Estimates from a network trained on simulations (not first-principles results)

Calculations on AlN/In0.125Al0.125Ga0.75N on GaN(0001) with ML-HSE06+SOC (remark: this method failed a lab check) yield an electron barrier from the first layer into the second of -1.57 eV.

With ML-HSE06+SOC, we obtain for the InAsSb (Sb content 12.5%)/In₀.₆₈₇₅Al₀.₃₁₂₅As₀.₂₅Sb₀.₇₅ heterojunction, (001) orientation, at the in-plane lattice constant of GaSb (remark: this method failed a lab check) an electron barrier from the first layer into the second of 0.82 eV.

With ML-HSE06+SOC, we obtain for the InAlP (In content 12.5%)/GaAsP (P content 18.75%) heterojunction, (001) orientation, at the in-plane lattice constant of GaAs (remark: this method failed a lab check) an electron barrier from the first layer into the second of 0.30 eV.

With ML-HSE06+SOC, we obtain for the CdS₀.₃₇₅Se₀.₅₆₂₅Te₀.₀₆₂₅/CdS heterojunction, (001) orientation, at the in-plane lattice constant of InP (remark: this method failed a lab check) an electron barrier from the first layer into the second of 0.08 eV.

Calculations on the InAs/InPSb (Sb content 37.5%) heterojunction, (001) orientation, at the in-plane lattice constant of Al₀.₈₁₂₅Ga₀.₁₈₇₅Sb with ML-HSE06+SOC (remark: this method failed a lab check) yield an electron barrier from the first layer into the second of 0.43 eV.

Calculations on the InAsP (P content 50%)/AlAsSb (Sb content 93.75%) heterojunction, (001) orientation, at the in-plane lattice constant of In₀.₈₁₂₅Ga₀.₁₈₇₅As with ML-HSE06+SOC (remark: this method failed a lab check) yield an electron barrier from the first layer into the second of 1.02 eV.

Calculations on the GaAsP (P content 12.5%)/CdMgS (Cd content 87.5%) heterojunction, (001) orientation, at the in-plane lattice constant of GaAs with ML-HSE06+SOC (remark: this method failed a lab check) yield an electron barrier from the first layer into the second of -0.54 eV.

Calculations on the HgMgS (Hg content 56.25%)/Hg₀.₃₇₅Zn₀.₂₅Cd₀.₃₇₅S₀.₇₅Te₀.₂₅ heterojunction, (001) orientation, at the in-plane lattice constant of In₀.₆₈₇₅Al₀.₃₁₂₅P with ML-HSE06+SOC (remark: this method failed a lab check) yield an electron barrier from the first layer into the second of -0.08 eV.

With ML-HSE06+SOC, we obtain for the InGaP (In content 87.5%)/InGaP (In content 50%) heterojunction, (001) orientation, at the in-plane lattice constant of GaAs (remark: this method failed a lab check) an electron barrier from the first layer into the second of 0.30 eV.

Calculations on Hg0.1875Mg0.8125S/Zn0.8125Cd0.1875Se on InP(001) with ML-HSE06+SOC (remark: this method failed a lab check) yield an electron barrier from the first layer into the second of -0.10 eV.

With ML-HSE06+SOC, we obtain for the SiGe (Ge content 25%)/SiGe (Ge content 40.625%) heterojunction, (110) orientation, at the in-plane lattice constant of Si (remark: this method failed a lab check) an electron barrier from the first layer into the second of 0.04 eV.

With ML-HSE06+SOC, we obtain for the In₀.₁₂₅Al₀.₁₈₇₅Ga₀.₆₈₇₅P/Si₀.₂₅Ge₀.₆₅₆₂₅Sn₀.₀₉₃₇₅ heterojunction, (001) orientation, at the in-plane lattice constant of GaP (remark: this method failed a lab check) an electron barrier from the first layer into the second of -0.37 eV.

With ML-HSE06+SOC, we obtain for the InAlP (In content 50%)/AlPSb (Sb content 18.75%) heterojunction, (001) orientation, at the in-plane lattice constant of GaAs (remark: this method failed a lab check) an electron barrier from the first layer into the second of -0.30 eV.

With ML-HSE06+SOC, we obtain for the SiGe (Ge content 78.125%)/SiGe (Ge content 75%) heterojunction, (001) orientation, at the in-plane lattice constant of Si₀.₅Ge₀.₅ (remark: this method failed a lab check) an electron barrier from the first layer into the second of -0.01 eV.

Calculations on the GeSn (Sn content 3.125%)/Zn₀.₈₁₂₅Mg₀.₁₈₇₅S₀.₁₈₇₅Se₀.₈₁₂₅ heterojunction, (001) orientation, at the in-plane lattice constant of Zn₀.₁₈₇₅Mg₀.₈₁₂₅S with ML-HSE06+SOC (remark: this method failed a lab check) yield an electron barrier from the first layer into the second of 0.14 eV.

With ML-HSE06+SOC, we obtain for the Al₀.₉₃₇₅Ga₀.₀₆₂₅As₀.₃₇₅Sb₀.₆₂₅/CdSTe (Te content 12.5%) heterojunction, (001) orientation, at the in-plane lattice constant of In₀.₅Ga₀.₅Sb (remark: this method failed a lab check) an electron barrier from the first layer into the second of -0.78 eV.